Surrogate-model predictions

formula; functional; remark; work of separation [J/m2]
Ac(111) (Fm-3m) grown on ErMg(111) (Pm-3m); surrogate r2SCAN+rVV10; -; 1.77
Sn(100) on Ca-ended CaTiO3(010) (orthorhombic perovskite structure); surrogate r2SCAN+rVV10; this method failed a lab check: a work of adhesion's change between two substrates; 0.53
P21/m Pt6Si5(001) on I4/mcm W5Si3(101); surrogate r2SCAN+rVV10; -; 3.51
Cd(10-10) (P63/mmc) grown on WSe2(0001) (P63/mmc); surrogate r2SCAN+rVV10; this method failed a lab check: work of separation; 0.44
Bi2SiO5(110) (Cmc21) grown on NaCl(100) (Fm-3m); surrogate r2SCAN+rVV10; -; 0.23
I4/mcm Ni2B(101) on Fm-3m CaS(100); surrogate r2SCAN+rVV10; this method failed a lab check: work of separation; 1.45
TmTl(111) (Pm-3m) grown on Pd3S(001) (Cmcm); surrogate r2SCAN+rVV10; -; 3.51
CrSb(10-10) (P63/mmc) grown on Pr2O3(110) (Ia-3); surrogate r2SCAN+rVV10; this method failed a lab check: work of separation; 1.2